# Machine-learning estimates for real and hypothetical materials (not simulated directly)

MnGe6Te8 [R-3] was studied in ML-r2SCAN+rVV10 (remark: probably metallic, and in good metals electrons carry most of the heat), where its minimum lattice thermal conductivity equals 0.334 W/mK.